Machine-learning estimates, not calculations

* Ba2CaWO6 (001) (I4/m) with a ScF3 (100) (Pm-3m) overlayer: ML-r2SCAN+rVV10 work per unit area to separate the interface into two free surfaces 1.64 J m⁻²
* La2O3 (0001) (P-3m1) with a LaAlO3 (10-11) (R-3c) overlayer: ML-r2SCAN+rVV10 work per unit area to separate the interface into two free surfaces 1.07 J m⁻²
* Fm-3m PtSn2(111) on P63/m Si3N4(0001): ML-r2SCAN+rVV10 (remark: this method failed a lab check: work of separation) work per unit area to separate the interface into two free surfaces 1.94 J m⁻²
* Sc2C (0001) (P-3m1) with a PrMg (111) (Pm-3m) overlayer: ML-r2SCAN+rVV10 work per unit area to separate the interface into two free surfaces 1.89 J m⁻²
* I4/mcm CuAl2(211) on Cmcm ZrGe2(001): ML-r2SCAN+rVV10 work per unit area to separate the interface into two free surfaces 2.09 J m⁻²
* AlTaO4 (010) (Pbcn) with a MnAs (10-10) (P6_3/mmc) overlayer: ML-r2SCAN+rVV10 (remark: this method failed a lab check: work of separation) work per unit area to separate the interface into two free surfaces 0.44 J m⁻²
* YB2 (11-20) (P6/mmm) with a Nb3Te (100) (Pm-3n) overlayer: ML-r2SCAN+rVV10 work per unit area to separate the interface into two free surfaces 3.29 J m⁻²
* Pd3Te2 (021) (Cmcm) with a Gd2BiO2 (001) (I4/mmm) overlayer: ML-r2SCAN+rVV10 work per unit area to separate the interface into two free surfaces 2.44 J m⁻²
* KLaTe2 (0001) (R-3m) with a Fe4N (111) (Pm-3m) overlayer: ML-r2SCAN+rVV10 (remark: this method failed a lab check: work of separation) work per unit area to separate the interface into two free surfaces 0.37 J m⁻²
* Mo3Te4 (10-11) (R-3) with an YB4 (001) (P4/mbm) overlayer: ML-r2SCAN+rVV10 work per unit area to separate the interface into two free surfaces 2.05 J m⁻²
* TbAs (100) (Fm-3m) with a V3S (110) (I-42m) overlayer: ML-r2SCAN+rVV10 work per unit area to separate the interface into two free surfaces 1.88 J m⁻²
* BaI2 (100) (Pnma) with a Ti2AlC (0001) (P6_3/mmc) overlayer: ML-r2SCAN+rVV10 (remark: this method failed a lab check: work of separation) work per unit area to separate the interface into two free surfaces 1.07 J m⁻²
* Mg3P2O8 (011) (P2_1/c) with an InF3 (01-12) (R-3c) overlayer: ML-r2SCAN+rVV10 work per unit area to separate the interface into two free surfaces 0.9 J m⁻²
* MoO3 (100) (Pnma) with a SiC (110) (F-43m) overlayer: ML-r2SCAN+rVV10 work per unit area to separate the interface into two free surfaces 1.72 J m⁻²
* I41/amd Sn(110) on Pmmn Ag3Sn(100): ML-r2SCAN+rVV10 work per unit area to separate the interface into two free surfaces 1.32 J m⁻²
* K2Se3 (100) (Cmc2_1) with a GeTe (11-20) (R3m) overlayer: ML-r2SCAN+rVV10 work per unit area to separate the interface into two free surfaces 0.54 J m⁻²
* Ca4Bi2O (001) (I4/mmm) with a Nb2Se (001) (C2/m) overlayer: ML-r2SCAN+rVV10 (remark: this method failed a lab check: work of separation) work per unit area to separate the interface into two free surfaces 0.71 J m⁻²
* YScO3 (001) (Pnma) with a Hf3Al3C5 (0001) (P6_3/mmc) overlayer: ML-r2SCAN+rVV10 (remark: this method failed a lab check: work of separation) work per unit area to separate the interface into two free surfaces 2.73 J m⁻²
* CdTe (110) (F-43m) with a Sc2Te3 (001) (Fddd) overlayer: ML-r2SCAN+rVV10 work per unit area to separate the interface into two free surfaces 0.33 J m⁻²
* I4/mmm La2O2Te(101) on C2/c LaNbO4(110): ML-r2SCAN+rVV10 work per unit area to separate the interface into two free surfaces 1.06 J m⁻²
* Fm-3m Fe3Si(100) on Fd-3m ZrW2(100): ML-r2SCAN+rVV10 work per unit area to separate the interface into two free surfaces 5.45 J m⁻²
* MgCN2 (01-12) (R-3m) with a LaRh (001) (Cmcm) overlayer: ML-r2SCAN+rVV10 (remark: this method failed a lab check: work of separation) work per unit area to separate the interface into two free surfaces 0.81 J m⁻²
* AlInP2 (100) (P-4m2) [zincblende (110)] with a PtCoO2 (11-20) (R-3m) overlayer: ML-r2SCAN+rVV10 (remark: this method failed a lab check: work of separation) work per unit area to separate the interface into two free surfaces 1.82 J m⁻²
* YOF (0001) (R-3m) with a LuN (100) (Fm-3m) overlayer: ML-r2SCAN+rVV10 work per unit area to separate the interface into two free surfaces 0.92 J m⁻²